Surrogate-model predictions

Crystal & Theory & Remark & Work of separation W$_{sep}$ [J m⁻²] \\
\hline
Pnma IrSi(010) on top of P6$_{3}$/mmc Mg(0001) & ML-estimated r²SCAN+rVV10 & - & 2.93 \\
I4/m Ta4N5(001) on Cmcm CaSO4(010) & ML-estimated r²SCAN+rVV10 & this method failed a lab check: work of separation & 1.12 \\